{"compound": "AlCoS₃", "space_group": "#194", "method": "ML-r²SCAN", "static permittivity": 12}
{"compound": "FeMoO₃", "space_group": "#146", "method": "ML-r2SCAN+U and HSE06", "static permittivity": 18}
{"compound": "O₆SeTi₂Tl₆", "space_group": "#12", "method": "ML-r2SCAN0", "static permittivity": 19}
{"compound": "Mn₉Mo₂O₂₄Se₃", "space_group": "#148", "method": "ML-r2SCAN+U and HSE06", "static permittivity": 13}
{"compound": "AgCaLaSSe₂", "space_group": "#63", "method": "ML-r2SCAN and r2SCAN+rVV10", "static permittivity": 17}
{"compound": "F₆MnMoSn", "space_group": "#8", "method": "ML-r2SCAN and r2SCAN+rVV10", "static permittivity": 12}
{"compound": "O₈P₂SnSr", "space_group": "#15", "method": "ML-r²SCAN", "static permittivity": 8}
{"compound": "BaH₂N₄O₈P₂Ra₅", "space_group": "#36", "method": "ML-r²SCAN", "static permittivity": 15}